Read every value below as a machine-learned estimate of what the stated method would give, not as a calculation or measurement. Some random noise has been added.

In the case of S at a site normally held by Si sitting between the amorphous Dy0.9Si0.1O1.55 film and the SiGe(001) surface (remark: an idealized interface; a learned potential made the glass), the segregation energy (dopant energy at the best interface site minus that inside the semiconductor) from ML-r2SCAN is -1.23 eV.
Here the interface segregation energy (referenced to the dopant inside the semiconductor, negative if the best interface site attracts it) for an interface between Ca5Si3 and Ge(001) containing P at a site normally held by Ge (remark: an idealized interface) is given by ML-r2SCAN as -1.6 eV.
Our ML-r2SCAN estimate of the best-site segregation energy for a single In atom replacing Si at the boundary between Si(001) and a film of Pt (remark: an idealized interface) is -1.8 eV.
The ML-r2SCAN value of the interfacial segregation energy for the NbCr2 (relaxed from COD 1524739)/Si(001) heterointerface hosting one Cu atom in an interstitial position (remark: an idealized interface) is -1.6 eV.
The interfacial segregation energy that ML-r2SCAN assigns to the B_Si substitutional defect located at the Si(111)/Zn (hcp) boundary (remark: an idealized interface) is -0.3 eV.
The predicted segregation energy (energy change on moving the dopant from inside the semiconductor to its most stable interface site) for one Nb atom in an interstitial position at the interface of SiGe(001) with an overlayer of Na (remark: an idealized interface), using ML-r2SCAN, is -1.1 eV.
The predicted segregation energy (final minus initial energy as the dopant leaves the semiconductor interior for the best interface site) for an interstitial Fe atom at the boundary between Si(110) and a film of VN (remark: an idealized interface), using ML-r2SCAN, is about -1.41 eV.
The ML-r2SCAN number for the best-site segregation energy of an extra Nb atom between lattice sites at the Si(001) face beneath a layer of NiGe (MnP type) (remark: an idealized interface) is about -2.09 eV.
For a single C interstitial at the interface of Si(110) with an overlayer of VPt2 (remark: an idealized interface), we find the ML-r2SCAN segregation energy (dopant energy at the best interface site minus that inside the semiconductor) to be about -2.3 eV.
